Surrogate-model predictions for possibly hypothetical materials (not simulated directly)

* monoclinic Ca2AsPO6 (C2/m, no. 12), vacant calcium site (Va_Ca): ML-r2SCAN with HSE06 band edges (remark: further charges may be stable) charge-state transition level (0/-) referenced to the VBM 1.02 eV
* orthorhombic Tm3Fe4Ge4(123) surface (Immm, no. 71): ML-PBEsol surface energy γ 1.64 J/m2
* cubic Sr2CdTeO6 (Fm-3m, no. 225): ML-r2SCAN+rVV10 estimated band gap 2.16 eV
* Ag3TiTe4 (Cmmm): ML-r2SCAN+rVV10 K0 60 GPa